{"formula": "Ta(110) on TaSi2(10−11) (C40 structure)", "xc": "ML-r2SCAN+rVV10", "remark": "this method failed a lab check", "ideal work of separation (W_sep) [J/m^2]": 4.31}
{"formula": "F5 Ga1 Sr1", "sg": "P2₁2₁2₁, #19", "xc": "ML-HSE06", "predicted bandgap [eV]": 8.46}
{"formula": "amorphous As26Te40Se34", "xc": "an ML model of a learned potential", "mass density (ρ) [g/cc]": 4.96}
{"formula": "Bi1 Cs2 La1 S4", "sg": "P2/m, #10", "xc": "ML-r2SCAN+rVV10", "electron effective mass [m0]": 0.43}
{"formula": "PdTe₂ contact to Bi₂Se₃ monolayer", "xc": "ML-r2SCAN+rVV10 with HSE06 band edges", "remark": "this method failed a lab check", "electron injection barrier [eV]": -0.56}
{"formula": "Br1 Nb1 Pb1 Se2", "sg": "P-1, #2", "xc": "ML-r2SCAN+rVV10", "electron effective mass [m0]": 1.00}
{"formula": "(001) Be3 Rh4 Ta1 surface", "sg": "Pmmn, #59", "xc": "ML-RPBE", "DFT (RPBE) adsorption energy for H* [eV]": -0.40}
{"formula": "Ac2 Ce1 Cs2 S6", "sg": "C2/m, #12", "xc": "ML-HSE06 with spin-orbit coupling where it matters, over all directions", "electron effective mass [m0]": 35}
{"formula": "(10-11) Al3 K1 P4 Sn1 surface", "sg": "R3m, #160", "case": "from the bulk band edges", "xc": "ML-HSE06", "VBM depth below vacuum [eV]": 4.34}
{"formula": "(001) Cu1 Pd6 Pt3 surface", "sg": "P2₁/m, #11", "xc": "ML-r2SCAN", "ΔE_ads(CO) at the r²SCAN level [eV]": -1.82}
{"formula": "ZrSi(001)/Pd₄Se(100) junction", "xc": "ML-r2SCAN+rVV10", "remark": "this method failed a lab check", "separation work [J/m^2]": 4.34}
{"formula": "(110) Mg1 Pt4 Sr1 surface", "sg": "F-43m, #216", "xc": "ML-r2SCAN", "surface energy [J/m^2]": 1.25}